In place of calculations or measurements, all entries below give a machine-learned model's estimate of what the named method would yield. Some random noise has been added.

For the binding energy (cost of moving the two defects far apart, all species neutral) for the Pd_Te substitutional defect immediately neighbouring the V_Mo defect in monolayer MoTe2, the ML-predicted HSE06 value is 2.1 eV.
Modelling a single Ag interstitial and interstitial Ni in adjacent positions in the germanium lattice with ML-predicted HSE06, one finds that the binding energy (neutral pair relative to its separate neutral parts, positive if bound) is about 0.4 eV.
Next is a single B atom replacing Si at the boundary between Si(111) and a film of W5Si3 (remark: an idealized interface), where ML-predicted r2SCAN puts the energy of segregation (dopant at the optimal interface site minus dopant in the semiconductor) at about -1.17 eV.
Applied to Cu(111) on β-YF3-type YF3(010) with 0.75 ML of F between them (remark: not checked against measurements), ML-predicted r2SCAN gives the interfacial work of separation as 0.2 J/m².
The segregation energy (final minus initial energy as the dopant leaves the semiconductor interior for the best interface site) for an interstitial Pt atom at the interface of Ge(111) with an overlayer of C49-TiSi2 (remark: an idealized interface), according to ML-predicted r2SCAN, is -2.0 eV.
Q: What is the ML-predicted HSE06 defect-pair binding energy for substitutional Cr on the Al site paired with a vacant Al site at nearest-neighbour distance in α-Al2O3 (remark: all defects neutral)? A: 3.07 eV.
